Estimated by a model fitted to DFT

compound	method	work of separation [J/m²]
hexagonal Pd2Ge(10-10) on tetragonal Sn(100)	ML-estimated r²SCAN+rVV10	2.05
FeB-type ZrGe(010) on cubic Nb3Al2C(100)	ML-estimated r²SCAN+rVV10	3.1
trigonal Hf2N2S(0001) on trigonal SrMg2Bi2(0001)	ML-estimated r²SCAN+rVV10	0.83
cubic InSb(110) on ferroelectric orthorhombic ZrO2(110)	ML-estimated r²SCAN+rVV10	0.61